Machine-learning estimates for possibly hypothetical materials

Q: What does ML-r2SCAN meta-GGA give for amorphous As46Ta29Al25 oxide (remark: a learned potential made the glass)?
A: The estimated band gap E_g including band-tail states is 3.60 eV.

Q: What does ML-HSE06 hybrid DFT give for amorphous Si64Y20Mg16 oxynitride with 32% N (remark: a learned potential made the glass)?
A: The estimated band gap E_g including band-tail states is 4.51 eV.

Task: estimate the ML-r2SCAN meta-GGA result for non-crystalline yttrium silicon titanium oxide (Y0.58Si0.25Ti0.17O1.71) (remark: a learned potential made the glass).
Answer: estimated band gap E_g including band-tail states 3.55 eV

Q: What does ML-HSE06 hybrid DFT give for amorphous Te11S89 (remark: a learned potential made the glass)?
A: The estimated energy gap excluding band tails is 2.66 eV.

Task: estimate the ML-HSE06 hybrid DFT result for amorphous Sb12Si25Al6Se57 (remark: a learned potential made the glass).
Answer: estimated energy gap excluding band tails 2.41 eV

Q: What does ML-HSE06 hybrid DFT give for amorphous Ge16Sb12Te49Se23 (remark: a learned potential made the glass)?
A: The estimated energy gap excluding band tails is 1.48 eV.

Task: estimate the ML-HSE06 hybrid DFT result for non-crystalline SiAlScON (27.9 at.% Si, 5.8 at.% Al, 5 at.% Sc, 39.8 at.% O and 21.4 at.% N) (remark: a learned potential made the glass).
Answer: estimated band gap E_g including band-tail states 4.26 eV

Task: estimate the ML-HSE06 hybrid DFT result for non-crystalline Te-As-Se (15 at.% As and 8 at.% Se, balance Te) (remark: a learned potential made the glass).
Answer: estimated energy gap excluding band tails 1.22 eV

Q: What does ML-HSE06 hybrid DFT give for non-crystalline Ge-Sr-Y-O (cation ratio Ge:Sr:Y = 78:13:9) (remark: a learned potential made the glass)?
A: The estimated band gap E_g including band-tail states is 4.63 eV.

Q: What does ML-HSE06 hybrid DFT give for amorphous Si86La14 oxynitride with 17% N (remark: a learned potential made the glass)?
A: The estimated band gap E_g including band-tail states is 4.76 eV.

Task: estimate the ML-r2SCAN+D3 result for non-crystalline S-Si-Se-Ga (15 at.% Si, 8 at.% Se and 6 at.% Ga, balance S) (remark: a learned potential made the glass).
Answer: estimated energy gap excluding band tails 2.13 eV

Q: What does ML-r2SCAN+D3 give for non-crystalline Si-As-S-Ga (30 at.% As, 22 at.% S and 15 at.% Ga, balance Si) (remark: a learned potential made the glass)?
A: The estimated energy gap excluding band tails is 1.70 eV.

Task: estimate the ML-HSE06 hybrid DFT result for non-crystalline silicon tantalum yttrium oxide (Si0.67Ta0.26Y0.07O2.095) (remark: a learned potential made the glass).
Answer: estimated band gap E_g including band-tail states 5.21 eV

Task: estimate the ML-HSE06 hybrid DFT result for amorphous Ge11Si14Ga8S67 (remark: a learned potential made the glass).
Answer: estimated energy gap excluding band tails 3.06 eV

Task: estimate the ML-HSE06 hybrid DFT result for non-crystalline aluminum silicon yttrium oxide (Al0.57Si0.29Y0.14O1.645) (remark: a learned potential made the glass).
Answer: estimated band gap E_g including band-tail states 5.54 eV

Q: What does ML-r2SCAN meta-GGA give for non-crystalline strontium silicon oxide (Sr0.6Si0.4O1.4) (remark: a learned potential made the glass)?
A: The estimated band gap E_g including band-tail states is 4.01 eV.